Calculated results with some random noise added

crystal & case & functional & transition level above valence band (+1/0) [eV] \\
\hline
wurtzite AlN & Zr-for-Al substitution neighboring a S-for-N substitution ($\mathrm{Zr_{Al}}$–$\mathrm{S_{N}}$) & approximate hybrid DFT (HSE06) & 4.75 \\